These calculated values have been blurred a little, so none is exact

A complex of Ta on the Hf sublattice and one Sc atom in place of a host Hf atom at nearest-neighbour separation in polar orthorhombic HfO2 was studied in approximate HSE06, where its +1/0 thermodynamic level (from VBM) equals 0.33 eV.
Within approximate r2SCAN, O_Si bound to a nearest-neighbour Si vacancy carrying total charge -2 in SiC [F-43m] (3C, unpaired electrons: 2) (remark: If the spin changes on the way, to 0 unpaired electrons, the barrier in r2SCAN could be as low as 6.79 eV; If the spin changes on the way, to 0 unpaired electrons, the barrier in HSE06 could be as low as 6.85 eV; In r2SCAN, in the smaller cell, this record's own spin lies at only 7.41 eV at the highest saddle of the path with 0 unpaired electrons) is found to have a rate-limiting migration barrier (in all three dimensions) of 7.97 eV.
C on the Si sublattice immediately neighbouring the Sb-on-Si substitution in diamond cubic Si [Fd-3m] was studied in approximate HSE06, where its pair binding energy (C_Si(0) + Sb_Si(+1) + 2 e⁻ → C_Si–Sb_Si(-1)) equals -0.14 eV.
Within approximate HSE06, interstitial K with substitutional C on the O site as its nearest neighbour in alpha-quartz SiO2 [P3221] is found to have an energy released by the reaction C_O(-1) + K_i(+1) → C_O–K_i(0) of 1.99 eV.
A nearest-neighbor pair of N substituting for O and C in place of one O atom in monoclinic ZrO2 was studied in approximate HSE06 (remark: a level of C_O–N_O may be missing), where its binding energy (positive if they attract) (C_O(-2) + N_O(-1) → C_O–N_O(-3)) equals -0.4 eV.
N occupying one O site with a single Al vacancy as its nearest neighbour in theta-Al2O3 was studied in approximate HSE06 (remark: N_O–v_Al(-3) may not be converged; N_O–v_Al(-4) may not be converged; N_O–v_Al can rearrange into a lower defect), where its -3/-4 level relative to the VBM equals 4 eV.
Within approximate HSE06, Ti on Hf's site next to interstitial H in zircon-type HfSiO4 is found to have a binding energy with the Fermi level at the valence band's top of 0.41 eV.
Within approximate HSE06, Ga on Hf's site next to N on O's site in HfZrO4 [Pc] (an ordered alloy) (remark: Ga_Hf–N_O(+6) may not be converged; the host may rearrange around Ga_Hf(+1); the host may rearrange around N_O(+5); N_O(+5) may not be converged) is found to have a binding energy of the complex formed via Ga_Hf(+1) + N_O(+5) → Ga_Hf–N_O(+6) of 1.79 eV.
Within approximate HSE06, interstitial Ta diffusion in Ga2O3 [C2/m] (β-phase, charge +5) (remark: In r2SCAN a form with the displaced host atom further from the guest, or the host further rearranged, lies up to 0.3 eV below the lowest compact form; The r2SCAN search in 240 sites also met a path whose top is at only about 1.6 eV) is found to have a long-range migration barrier (along [0 1 0]) of 2.61 eV.